formula; space group; theory; remark; result
amorphous Se81Sc19 oxynitride with 22% N; -; ML-r2SCAN meta-GGA; a learned potential made the glass; energy of formation per atom -1.58 eV per atom
VNa3O4; Pmn2_1; ML-r2SCAN meta-GGA; -; electronic contribution to the dielectric constant 2.61